Calculated results with some random noise added

Task: estimate the approximate HSE06 result for interstitial Br diffusion in TiO2 [P42/mnm] (rutile, charge -1) (remark: In r2SCAN another form that isn't compact lies up to 0.2 eV below the one that the barrier counts from; The lowest form's or the saddle's largest moves, in the smaller cell and then in HSE06, add up to over 0.8 Å, so HSE06's value is less sure).
Answer: migration barrier (in all three dimensions) 1.26 eV

Task: estimate the approximate r2SCAN result for diffusing P interstitials in the 0 charge state in WSe2 [P63/mmc] (bulk 2H, unpaired electrons: 1).
Answer: migration energy (within the (0 0 1) plane) 1.62 eV

Q: What does approximate r2SCAN give for interstitial Ti, q = +2 in zinc-blende InP (unpaired electrons: 2)?
A: The diffusion barrier (in all three dimensions) is 1.31 eV.

Q: What does approximate r2SCAN give for interstitially diffusing Pd [0] in ZnSe (zinc-blende) (remark: The lowest form's or the saddle's largest moves, in the smaller cell and then in HSE06, add up to over 0.8 Å, so HSE06's value is less sure)?
A: The migration barrier (in all three dimensions) is 0.53 eV.

Task: estimate the approximate HSE06 result for interstitially diffusing Pd with charge +1 in 3C-SiC (unpaired electrons: 1).
Answer: rate-limiting migration barrier (in all three dimensions) 1.5 eV

Q: What does approximate r2SCAN give for F on the O site paired with a O vacancy with charge +3 in MgO (rock-salt) (remark: The guest and the vacancy have formal charges of one sign, so they may repel, and be kept together only by the definition)?
A: The migration barrier (in all three dimensions) is 1.41 eV.

Q: What does approximate r2SCAN give for Mg(Ta) diffusing via V(Ta) in WC-type TaN?
A: The migration enthalpy (within the (0 0 1) plane) is 3.45 eV.

Q: What does approximate r2SCAN give for mobile interstitial Hf with charge +4 in In2O3 [Ia-3] (bixbyite) (remark: In r2SCAN a form with the displaced host atom further from the guest, or the host further rearranged, lies up to 0.9 eV below the lowest compact form)?
A: The activation energy for migration (in all three dimensions) is 1.55 eV.